Estimates, from a fitted model

Each compound, then its ML-estimated incompressibility [GPa]
NH$_4$P$_4$O$_6$Br 18.3
Ga$_3$Te$_4$ 29.7
LuNi$_{0.95}$Co$_{0.05}$Sb 107
EuPSe 46.9
Fm-3m Cd2MgH6 35.7
NaZn$_2$Te$_2$HO$_7$ 42.3
Sr$_3$GdHf$_2$CoS$_{10}$ 70
Sr2AlSbO6 178
LuIn$_{0.85}$Bi$_{0.15}$Au$_2$ 106
LaCuGa$_2$Si$_4$ 95
P$_{0.25}$Ge$_{0.75}$ 53
P6$_3$/mmc Ti$_2$BS 163
NaGaI$_4$O$_{12}$ 32.2
NdMnAsO0.8F0.2 76
Pa-3 V$_2$SnO$_7$ 51
Nb$_{0.92}$Rh$_{0.08}$ 189